ML-r2SCAN gives Sc2HfZn2 (Cmcm) a modulus of rigidity (G) of 46 GPa.
ML-r2SCAN predicts that amorphous Ga92Ti8 oxide (remark: a learned potential made the glass) has a form. energy of -2.3 eV atom⁻¹.
ML-r2SCAN gives Li2CO2 (R-3) an ε$_{∞}$ of 2.3.
ML-r2SCAN predicts that the (3$\bar{2}$$\bar{1}$2) Cr$_{3}$FeGe$_{4}$ surface (R3, rhombohedral) has a work function φ of 4.4 eV.
ML-r2SCAN+rVV10 with HSE06 band edges predicts that RuAl(110) on CaZrO3(001) (orthorhombic perovskite structure) has an n-type Schottky barrier of 1.9 eV.
ML-r2SCAN predicts that MgHf$_{2}$ZnAl$_{8}$ (Imm2, orthorhombic) has a ΔE$_{f}$ of -0.2 eV atom⁻¹.
ML-r2SCAN+rVV10 with HSE06 band edges gives a tetragonal YSi$_{2}$ (001) contact on tetragonal SnF$_{4}$ (001) (remark: this method failed a lab check) an n-type Schottky barrier of 0.0 eV.
ML-r2SCAN+rVV10 gives the (0001) NiCoMnMo$_{4}$B$_{7}$As$_{7}$Se$_{2}$S$_{6}$Cl$_{6}$ surface (P$\bar{3}$, trigonal) a valence band maximum below the vacuum level of 5.7 eV.